tetragonal PmAlO₃ (I4/mcm) by ML-DFT (r2SCAN) => hole effective mass along the c axis 1.47 mₑ
rhombohedral Cs₂Rb₂MgP₂ (R3̄m) by ML-r2SCAN+rVV10 => hole effective mass along the c axis 1.44 mₑ
orthorhombic MnGeAsP (I2₁2₁2₁) by ML-DFT (r2SCAN) => hole effective mass along the c axis 0.85 mₑ
tetragonal Ca₈As₄OI₂ (I4/mmm) by ML-r2SCAN+rVV10 => hole effective mass along the c axis 3.2 mₑ
orthorhombic NaPbMnO₄ (Imma) by ML-r2SCAN+U => hole effective mass along the c axis 2.48 mₑ
CaZnSnF6 (P312) by ML-DFT (r2SCAN) => hole effective mass along the c axis 1.18 mₑ
trigonal CuTlRuI₆ (P312) by ML-r2SCAN+rVV10 => hole effective mass along the c axis 3.1 mₑ
orthorhombic Cs₂AgCaCl₅ (Cmc2₁) by ML-r2SCAN+rVV10 => hole effective mass along the c axis 7.6 mₑ
orthorhombic Rb₇O₂BrI₂ (Imm2) by ML-r2SCAN+rVV10 => hole effective mass along the c axis 9.2 mₑ
rhombohedral LaGaPo₂ (R3̄m) by ML-r2SCAN+rVV10 => hole effective mass along the c axis 0.195 mₑ
K2CaF4 (I4/mmm) by ML-DFT (r2SCAN) => hole effective mass along the c axis 7.0 mₑ
Ac2CrTaO7 (Imma) by ML-r2SCAN+U => hole effective mass along the c axis 4.6 mₑ